Ni9Cu9Sr4B2 in No. 148 | ML-DFT (r2SCAN) | single-crystal elastic constant C12: 70 GPa
InZn2Mg3 in No. 123 | ML-DFT (r2SCAN) | single-crystal elastic constant C12: 40 GPa
CaAl2Fe2Co2SiRu in No. 2 | ML-DFT (r2SCAN) | single-crystal elastic constant C12: 72 GPa
Sr3C4Te in No. 71 | ML-DFT (r2SCAN) | single-crystal elastic constant C12: 23 GPa
Zn10YMg in No. 47 | ML-DFT (r2SCAN) | single-crystal elastic constant C12: 55 GPa
C14H14N4O6 in P-1 | ML-r2SCAN+rVV10 | single-crystal elastic constant C12: 12 GPa
Ge2O5 in No. 82 | ML-r2SCAN+U | single-crystal elastic constant C12: 29 GPa
SnZnEu2Ge in No. 59 | ML-DFT (r2SCAN) | single-crystal elastic constant C12: 21 GPa
layered double perovskite CdCs4Sb2Cl12 | ML-r2SCAN+rVV10 | single-crystal elastic constant C12: 13 GPa
Ce3Al4Si12Os12Ru2 in No. 86 | ML-DFT (r2SCAN) | single-crystal elastic constant C12: 136 GPa
CaFe4Sc8 in P21/m | ML-DFT (r2SCAN) | single-crystal elastic constant C12: 34 GPa
HfRhSr in P-62m | ML-DFT (r2SCAN) | single-crystal elastic constant C12: 55 GPa